Approximate values: calculated results with some random noise added.

Here the electron barrier height shift for Se for Si in plane 2 (site 1, with 4 Si as neighbours) at a contact of amorphous Ti0.50Si0.50 on Si, sample 19 is given by approximate r²SCAN (Ansatz, on VASP's structure) as about -0.17 eV.
Next is the chalcopyrite CuBS$_2$ (110)/tetragonal xenon difluoride (110) interface, where approximate r²SCAN+rVV10 with HSE06 band edges puts the conduction-band offset (CuBS$_2$ minus XeF$_2$) at 1.0 eV.
This section concerns diffusion of the Ge$_\text{Sc}$-V$_\text{Sc}$ complex in bixbyite scandia (doubly negative), whose migration barrier in all three dimensions in approximate r2SCAN is about 2.2 eV.
Checked the approximate HSE06 (-1/-2) defect level below the bottom of the conduction band for the (H$_\text{i}$ + V$_\text{Al}$) complex in wurtzite aluminum nitride and got about 2.82 eV.
System: diffusion of the N$_\text{O}$-V$_\text{O}$ complex in polar orthorhombic hafnia (singly negative) (remark: The program warned of excitonic_instability at the lowest form or on the highest hop, so an electronic state may not be the lowest; At the highest saddle the closed shell isn't the lowest electronic state; If the spin changes on the way, to 2 unpaired electrons, the barrier in HSE06 could be as low as 3.03 eV); functional: approximate r2SCAN; upper bound on the migration barrier in the (0 1 0) plane: 3.12 eV.
The short answer is that the approximate r2SCAN E$_{seg}$,min for the Ag impurity in Ni at T = 700 K is -1.1 eV.
For the cubic germanium telluride (110)/rhombohedral boron subarsenide (10$\bar{1}$1) interface, the approximate r²SCAN+rVV10 with HSE06 band edges conduction-band offset (GeTe minus B$_6$As) is about -0.89 eV.
At the approximate r²SCAN+rVV10 with HSE06 band edges level, the electron Schottky barrier for a tetragonal MnIr (110) contact to cubic zinc selenide (110) (remark: this method failed a lab check: a barrier's change between two metals on one substrate) is 0.6 eV.
Estimated valence-band offset (PtS$_2$ minus CaI$_2$) for a bilayer with calcium iodide on top of platinum disulfide (remark: this method failed a lab check: barrier for holes) (approximate r²SCAN+rVV10 with HSE06 band edges): -0.25 eV.
Note that the approximate HSE06 migration energy for two-dimensional diffusion in the (0 0 1) plane for interstitial silicon diffusion in ordered zinc-blende In$_{0.5}$Ga$_{0.5}$As (doubly positive) is 0.89 eV.
Estimated complex binding energy for neutral pair from neutral constituents (isolated defects minus complex) for Ag on Zn's site next to Al on Zn's site in wurtzite ZnO (P63mc) (approximate HSE06): about 1.94 eV.
The approximate r²SCAN+rVV10 with HSE06 band edges functional places the valence-band offset (LuVO$_4$ minus HfO$_2$) for the tetragonal lutetium orthovanadate (100)/cubic hafnium oxide (111) interface at -0.39 eV.
The approximate PBE0 data give the (+2/+1) defect level above the top of the valence band for the (Hf$_\text{La}$ + Al$_\text{La}$) complex in hexagonal lanthana (remark: the host may rearrange around Al_La–Hf_La(+2)) as about 0.33 eV.
The approximate r2SCAN number for the energy of partitioning from In$_{0.5}$Ga$_{0.5}$As into In$_{0.5}$Al$_{0.5}$As of Fe in place of Al, Ga or In at the interface of In0.5Al0.5As on In0.5Ga0.5As(001) (1.44×10¹⁴ per cm²) is about 0.02 eV.
Within the approximate HSE06 approximation, the complex binding energy for neutral pair from neutral constituents (isolated defects minus complex) for the (V$_\text{C}$ + As$_\text{Si}$) complex in 4H-silicon carbide takes the value about 2.48 eV.
